Surrogate-model predictions

Formula & Theory & Remark & Interfacial work of separation [J m-2] \\
\hline
I4/mmm La2BiO2(103) on R-3m RbLuSe2(10-14) & estimated r²SCAN+rVV10 & this method failed a lab check: work of separation & 1.11 \\
C2/m Ni3Sn4(001) on R-3m Ba2NF(10-14) & estimated r²SCAN+rVV10 & this method failed a lab check: work of separation & 1.12 \\
Pm-3m VIr3(100) on Fm-3m CaF2(110) & estimated r²SCAN+rVV10 & this method failed a lab check: work of separation & 1.02 \\
P63/mmc Ti2GaC(0001) on R-3m Sr2NI(10-14) & estimated r²SCAN+rVV10 & this method failed a lab check: work of separation & 1 \\
Ra (110) on CaNb$_{2}$O$_{6}$ (010) & estimated r²SCAN+rVV10 & this method failed a lab check: work of separation & 0.99 \\
I41/amd Sn(110) on Fm-3m Th(111) & estimated r²SCAN+rVV10 & - & 2.32 \\
HoTl (100) on RbTbSe$_{2}$ (10-14) & estimated r²SCAN+rVV10 & this method failed a lab check: work of separation & 1.2 \\
LaMg$_{2}$ (111) on Be (0001) & estimated r²SCAN+rVV10 & - & 2.49 \\
LaRh (010) on InP (110) & estimated r²SCAN+rVV10 & this method failed a lab check: work of separation & 1.42 \\
Ir$_{2}$P (110) on Ru (10-11) & estimated r²SCAN+rVV10 & - & 4.74 \\
PdGa (110) on Sr$_{2}$ZnN$_{2}$ (110) & estimated r²SCAN+rVV10 & this method failed a lab check: work of separation & 1.64 \\
Pd$_{3}$Sn (100) on CrB$_{4}$ (101) & estimated r²SCAN+rVV10 & - & 3.8 \\
Pm-3m ScRh3(111) on Amm2 BaTiO3(100) & estimated r²SCAN+rVV10 & this method failed a lab check: work of separation & 2.05 \\
Ni$_{3}$P (110) on TmAu (110) & estimated r²SCAN+rVV10 & - & 2.85 \\
Os (10-11) on CuAu$_{3}$ (111) & estimated r²SCAN+rVV10 & - & 3.91 \\
TaRu (101) on BaPd (010) & estimated r²SCAN+rVV10 & - & 2.05 \\
Fd-3m Ti2C(110) on Immm Nb3B4(001) & estimated r²SCAN+rVV10 & - & 4.43 \\
Al3Sc(111) on LiYF4(112) (scheelite structure) & estimated r²SCAN+rVV10 & this method failed a lab check: a work of adhesion's change between two substrates & 0.49 \\
Cu (111) on Sr$_{3}$P$_{2}$O$_{8}$ (01-12) & estimated r²SCAN+rVV10 & this method failed a lab check: work of separation & 0.73 \\
TiSi$_{2}$ (010) [Cmcm] on CaO (100) & estimated r²SCAN+rVV10 & this method failed a lab check: work of separation & 2.33 \\
ScTaO$_{4}$ (010) on Bi$_{2}$OS$_{2}$ (001) & estimated r²SCAN+rVV10 & - & 0.47 \\
Au (111) on GaP (111)A & estimated r²SCAN+rVV10 & this method failed a lab check: work of separation & 1.8 \\
Ge (100) on MgIn$_{2}$S$_{4}$ (100) & estimated r²SCAN+rVV10 & - & 1.13 \\
R-3 CaPtF6(01-12) on P-4m2 Ga2AsP(100) [zincblende (110)] & estimated r²SCAN+rVV10 & - & 0.64 \\
ScGe$_{2}$ (021) on HfRu (110) & estimated r²SCAN+rVV10 & - & 3.17 \\
LaRh$_{2}$ (110) on Al (110) & estimated r²SCAN+rVV10 & - & 3.68 \\
Cr$_{2}$AlC (0001) on Zr$_{9}$S$_{2}$ (101) & estimated r²SCAN+rVV10 & - & 3.97 \\
Ir (110) on body-centered cubic W (111) & estimated r²SCAN+rVV10 & - & 6.93 \\
YSe (100) on Sr$_{3}$Sn$_{2}$O$_{7}$ (100) & estimated r²SCAN+rVV10 & this method failed a lab check: work of separation & 1.66 \\
I4/mcm TiSb2(110) on R32 Ni3S2(01-12) & estimated r²SCAN+rVV10 & - & 2.38 \\
NbIr (100) on Nb$_{3}$B$_{2}$ (100) & estimated r²SCAN+rVV10 & - & 5.66 \\
Cu (100) on YNi$_{2}$ (111) & estimated r²SCAN+rVV10 & - & 3.04 \\